Machine-learning estimates for known or invented materials

HoBe2Si2 (I4/mmm)
functional: ML-r2SCAN
reflectance (550 nm): 49.6 %

monoclinic TaCoNi$_2$Ir$_5$Pd$_2$ (P2$_1$/m)
functional: ML-r2SCAN
reflectance (550 nm): 66.3 %